Task: estimate the ML-r²SCAN+rVV10 result for Cu2BaSnSe4 [P-421c] (temperature: 300).
Answer: Tr(κL)/3 of the isotopically pure material at room temperature (BTE, r2SCAN functional) 1.30 W/m-K

Q: What does ML-DFT (r2SCAN) give for monoclinic Ca2ScSbO6 [P2_1/m]?
A: The hole effective mass mp* is 2.26 mₑ.

Q: What does ML-HSE06+SOC give for an In0.1875Ga0.8125N/gallium nitride heterostructure, pseudomorphic on AlN(0001) (remark: this method failed a lab check)?
A: The conduction band step from In0.1875Ga0.8125N to GaN is 0.60 eV.

Q: What does ML-r²SCAN+rVV10 give for monoclinic Rb2CeScS4 [P2/m]?
A: The formation energy from the elements is -2.07 eV per atom.

Q: What does ML-r²SCAN+U give for trigonal SrMgCoCl6 [P-31c] (300 K)?
A: The κ_lat without phonon-isotope scattering is 1.77 W/m-K.

Q: What does ML-r²SCAN+U+rVV10 give for orthorhombic Ag2Tc2O11 [Pmmn]?
A: The bulk elastic modulus is 27.0 GPa.

Q: What does ML-r²SCAN+rVV10 give for trigonal ordered W0.75Mo0.25SeS [P3m1]?
A: The static dielectric constant is 11.7.

Q: What does ML-r²SCAN+rVV10 give for SrMg2Sb2(0001) [P-3m1] on a SrCuAs(10-10) [P6_3/mmc] substrate (remark: this method failed a lab check)?
A: The W_sep is 0.95 J m⁻².

Task: estimate the ML-hybrid DFT (HSE06) result for CdGa4As4S [R3m].
Answer: estimated bandgap energy 1.29 eV

Q: What does ML-r²SCAN+rVV10 give for monoclinic Sc2Se2S [C2/m]?
A: The shear modulus of elasticity is 37.4 GPa.

Task: estimate the ML-r²SCAN with HSE06 band edges result for a tin vacancy in tetragonal ordered ZnSn0.5Si0.5P2 [I-4] (in the growth limit that most favours this defect) (remark: further charges may be stable).
Answer: defect formation enthalpy with the Fermi energy at midgap 2.74 eV

Task: estimate the ML-r²SCAN with HSE06 band edges result for an arsenic vacancy in tetragonal Ta4Rh5As5 [I-4] (remark: further charges may be stable).
Answer: (0/-1) level relative to the valence band maximum 1.04 eV

Task: estimate the ML-r²SCAN+rVV10 with HSE06 band edges result for K vacancy in K3Ag3P2 [R-3m] (in the growth that favours it most) (remark: further charges may be stable).
Answer: defect formation enthalpy with the Fermi energy at midgap 0.68 eV

Q: What does ML-DFT (r2SCAN) give for the monoclinic LiNdBe2F8 (100) surface [P2_1] (remark: 4f levels left out)?
A: The VBM depth below vacuum is 9.55 eV.

Q: What does ML-DFT (r2SCAN) give for AlF3 [P63/mmc]?
A: The average electron effective mass is 0.60 mₑ.

Task: estimate the ML-DFT (r2SCAN) result for BiCu2Ga [Fm-3m].
Answer: estimated bandgap energy 0.00 eV